Neural-network predictions

Crystal & Method & Intergranular segregation free energy [eV] \\
\hline
Al host with Pt solute at T = 550 K & ML-r²SCAN & -0.57 \\
Pt in Rh at 600 K & ML-r²SCAN & -0.22 \\
Cu host with Te solute at T = 650 K & ML-r²SCAN & -0.94 \\
Mo host with Sn solute at T = 400 K & ML-r²SCAN & -0.95 \\
Al host with Rh solute at T = 650 K & ML-r²SCAN & -0.51 \\
Rh host with S solute at T = 550 K & ML-r²SCAN & -1.58 \\
Cd in Cu at 850 K & ML-r²SCAN & -0.49 \\
Ti host with Sn solute at T = 900 K & ML-r²SCAN & -0.23 \\
Sr-doped hcp-Co at 550 K & ML-r²SCAN & -1.87 \\
Ti host with Mg solute at T = 550 K & ML-r²SCAN & -0.17 \\
Ta host with V solute at T = 750 K & ML-r²SCAN & -0.35 \\
Cu host with Tc solute at T = 650 K & ML-r²SCAN & -0.30 \\
C-doped hcp-Co at 450 K & ML-r²SCAN & -0.57 \\
Cu host with Ca solute at T = 500 K & ML-r²SCAN & -1.39 \\
Ir host with Y solute at T = 400 K & ML-r²SCAN & -1.50 \\
Ag host with Mn solute at T = 550 K & ML-r²SCAN & -0.01 \\
As in Cu at 500 K & ML-r²SCAN & -0.62 \\
Sb in W at 600 K & ML-r²SCAN & -1.84 \\
Au host with Zn solute at T = 700 K & ML-r²SCAN & -0.19 \\
Au host with F solute at T = 700 K & ML-r²SCAN & -0.44 \\
S in Pd at 450 K & ML-r²SCAN & -1.14 \\
Bi-doped hcp-Co at 550 K & ML-r²SCAN & -0.96 \\
Fe in Cu at 600 K & ML-r²SCAN & -0.15 \\
In in Ta at 600 K & ML-r²SCAN & -0.36 \\